Estimated by a model fitted to DFT

zircon-type O$_{4}$SiZr, diffusion of O-site C via O vacancies, q = -2 by ML-predicted HSE06 => migration barrier 3.99 eV
Si, Co interstitial migration, q = +2 by ML-predicted r2SCAN => migration barrier 0.64 eV
aluminum nitride (AlN), Zn atom occupying an Al lattice site neighboring an As atom occupying a N lattice site by estimated HSE06 (remark: shallow levels aren't counted) => transition level above valence band (+1/0) 1.41 eV
β-N$_{4}$Si$_{3}$, C atom occupying a Si lattice site neighboring an As atom occupying a N lattice site by ML-estimated HSE06 (remark: shallow levels aren't counted) => transition level above valence band (0/-1) 3.91 eV
4H-CSi (#186), O atom occupying a C lattice site neighboring a Be atom occupying a C lattice site by ML-HSE06 => binding energy (positive if they attract) (between neutral defects) 4.5 eV
wurtzite BeO, interstitial Cl neighboring a Nb atom occupying a Be lattice site by ML-estimated HSE06 => binding energy (positive if they attract) (Fermi level at mid-gap) 1.07 eV
anatase O$_{2}$Ti, diffusion of Ti-site Ni via Ti vacancies, q = +2 by ML-predicted r2SCAN => migration barrier 2.37 eV
gallium nitride (GaN), interstitial F neighboring a S atom occupying a N lattice site by ML-HSE06 => binding energy (positive if they attract) (between neutral defects) 3.19 eV
HfZrO4 (Pc), vacancy of O next to interstitial Li, an ordered alloy by estimated HSE06 => binding energy (positive if they attract) (v_O(+2) + Li_i(+1) → v_O–Li_i(+3)) 0 eV
rhombohedral LaAlO3 (R-3c), B on Al's site next to Sn on La's site by estimated HSE06 => binding energy (positive if they attract) (B_Al(0) + Sn_La(+1) → B_Al–Sn_La(+1)) 0.3 eV
HfSiO4 (I41/amd), Y on Hf's site next to a vacancy of Hf by ML-HSE06 (remark: shallow levels aren't counted) => transition level above valence band (-1/-3) 2.02 eV
magnesium oxide (MgO), interstitial Cu neighboring a Ge atom occupying a Mg lattice site by ML-predicted HSE06 => binding energy (positive if they attract) (Ge_Mg(-1) + Cu_i(-1) → Ge_Mg–Cu_i(-2)) 1.39 eV